* KTaO3/La0.5Y0.5ScO3 heterojunction grown on YIn0.75Lu0.25O3(001): an ML model of a dielectric-dependent hybrid + spin-orbit coupling (remark: this method failed a lab check) band offset CBM(second layer) − CBM(first layer) 2.55 eV
* KLaTe2 [R-3m], Ba(K) defect: ML-HSE06 (remark: further charges may be stable) charge-state transition level (0/+1) referenced to the VBM 2.17 eV
* Sr2ZnHfO5 [Cmc21]: ML-r2SCAN mh 2.56 mₑ
* Fe2Co3O (10-12) [P-3m1]: ML-RPBE Ead of N using RPBE -0.50 eV
* Y2GeO5 (yttrium oxyorthogermanate) [P21/c], Zr(Y) defect: ML-r²SCAN with HSE06 band edges (remark: further charges may be stable) charge-state transition level (0/+1) referenced to the VBM 4.83 eV
* K4Ag2AsP [Immm]: ML-r2SCAN electron effective mass m* 0.39 mₑ
* tetragonal BaTiO3(110)/monoclinic Ta2O5(100) junction: ML-r²SCAN+rVV10 (remark: this method failed a lab check) separation work 1.50 J m⁻²
* γ-Sr2GeSe4(010)/rhombohedral Ga2O3(01-12) heterojunction, lattice match 2: ML-r²SCAN+rVV10 with HSE06 band edges band offset VBM(film) − VBM(substrate) 2.21 eV
* In (indium) [I4/mmm], Rh in dilute solid solution: ML-r2SCAN heat of solution with respect to the pure elemental solute -0.12 eV
* NiSi3P4 [Pmn21], (010) surface, from the bulk band edges: ML-HSE06 VBM depth below vacuum 5.26 eV
* Lu5InS9 [P-1], V(S) defect: ML-r²SCAN with HSE06 band edges (remark: further charges may be stable) charge-state transition level (0/+1) referenced to the VBM 2.11 eV
* ScAg6Al6 (013) [Immm]: ML-RPBE Ead of O using RPBE -1.63 eV
* Fe4GeC3 (10-11) [P63/mmc]: ML-r2SCAN specific surface energy 1.52 J m⁻²
* MnCO3 (manganese carbonate) [R-3c], (01-18) slab, from the bulk band edges: ML-r2SCAN VBM depth below vacuum 6.21 eV
* HoLiO2 (01-12) [R-3m], from the bulk band edges: ML-HSE06 (remark: 4f levels left out) VBM depth below vacuum 6.07 eV
* 1L-InSe supported on ZrSiSe: ML-r²SCAN+rVV10 work per unit area to rigidly separate the interface 0.28 J m⁻²
* Ca3Co4Ni9IrW3O24 [C2/c]: ML-HSE06 high-frequency dielectric constant ε∞ 5.10
* Ti7RuO16 [I-4m2]: ML-r2SCAN electron effective mass m* 2.09 mₑ
* Ta(110) on GeO2(101) (rutile structure): ML-r²SCAN+rVV10 with HSE06 band edges barrier height ΦBn 0.37 eV
* TiPtGe [Pnma], neutral Ti vacancy, Ti-rich: ML-r2SCAN defect formation enthalpy ΔHf 2.52 eV
* α-Pt2Si(101)/tetragonal Cu2ZnGeSe4(001) junction: ML-r²SCAN+rVV10 (remark: this method failed a lab check) separation work 1.10 J m⁻²
* amorphous ITO (Sn:In = 91:9): ML-r²SCAN+rVV10 (remark: a learned potential made the glass) modulus of elasticity 127 GPa
* W2RuIr [Pmma]: ML-r2SCAN K0 341 GPa
* Rb4HCl3 [Cmmm], V(Cl)^× defect, Cl-rich: ML-r²SCAN+rVV10 defect formation enthalpy ΔHf 4.75 eV